Read every value below as a machine-learned estimate of what the stated method would give, not as a calculation or measurement. Some random noise has been added.

The relaxed film-substrate work of separation obtained with surrogate r2SCAN for the Au(111)/Si-ended X1 oxyorthosilicate-type La2SiO5(010) junction incorporating Cr at a coverage of 0.35 ML (remark: not checked against measurements) is 0.9 J/m2.
Going by surrogate HSE06, the pair binding energy (energy of the isolated neutral defects minus that of the neutral pair) for Si occupying one W site with Nb on the W sublattice as its nearest neighbour in bulk 2H-WSe2 should be about 0.1 eV.
The surrogate r2SCAN prediction for the energy of segregation (dopant at the optimal interface site minus dopant in the semiconductor) of Hf at an interstitial site located at the Si(001)/amorphous Si0.9Ge0.1O2 boundary (remark: an idealized interface; a learned potential made the glass) is -2.0 eV.
Using surrogate HSE06, we find that the pair binding energy (neutral charge states, negative if unbound) for a pair of adjacent defects in ZnSe comprising one Al atom in place of a host Zn atom and the Pt_i defect is 1.2 eV.
Note on a single Fe interstitial sitting between the PtGa2 (fluorite type) film and the SiGe(110) surface (remark: an idealized interface): interface segregation energy (lowest-energy interface site minus semiconductor bulk site) with surrogate r2SCAN is -2.10 eV.
The short answer is that the surrogate r2SCAN solute segregation energy (energy with the dopant at its preferred interface site less that with it in the semiconductor) for amorphous Ca0.8Ge0.2O1.2 on SiGe(001) with the Ta_i defect at the interface (remark: an idealized interface; a learned potential made the glass) is -2.29 eV.
For a system consisting of the TiAl(101)/La2SiO5(-101) (X1 oxyorthosilicate structure) stack with 8.3 atoms/nm² of C between the layers (remark: not checked against measurements), the surrogate r2SCAN work of separation (relaxed, with the impurity staying on whichever surface gives the lower energy) is 1.1 J/m².
The entry for Ni(111) in contact with ZrO2(100) (polar orthorhombic hafnia structure) across an interface containing B at 9.1 atoms per nm² (remark: not checked against measurements) records the surrogate r2SCAN work of separation as about 1.7 J/m2.
Note that the surrogate r2SCAN impurity-modified work of separation for Cr(110) on SrF2(111) (fluorite structure) with S at 3/4 monolayer coverage trapped beneath the film (remark: not checked against measurements) is about 0.12 J/m².
